# ML estimates (not first-principles results)

Crystal & Symmetry & Method & Birefringence \\
\hline
SrCu(SO$_{4}$)$_{2}$ & P2$_{1}$3 & ML-HSE06 hybrid DFT & 0.005 \\
Gd2Ge2O7 & P41212 & ML-HSE06 hybrid DFT & 0.016 \\